A fitted model's guesses for real and hypothetical materials

[ML-r²SCAN] Ti3Mo deposited on a-Al2O3 (remark: a learned potential made the glass; this method failed a lab check): effective work function (EWF) = 3.7 eV
[ML-r²SCAN] HfSb on amorphous HfO2 (remark: a learned potential made the glass; this method failed a lab check): effective work function (EWF) = 3.7 eV